Surrogate-model predictions

## quartz (SiO2) in P3221, Na on Si's site next to interstitial F
ML-HSE06 results
association energy for Na_Si(-3) + F_i(-1) → Na_Si–F_i(-4): -1.2 eV

## zinc-blende GaP, nearest-neighbour configuration of the O interstitial and a single Si atom replacing Ga
estimated HSE06 results
binding energy (positive if they attract) (between neutral defects): 0.32 eV